A fitted model's guesses for real and hypothetical materials (not first-principles results).

We ran ML-r2SCAN with HSE06 band edges on Nb on Zr's site in Ti7ZrO16 in P1 (remark: further charges may be stable) and found that its transition level above valence band (0/-1) is 3.7 eV.
We ran ML-DFT (r2SCAN) on Lu5Si3N in P63/mcm and found that its formation energy is -1.0 eV per atom.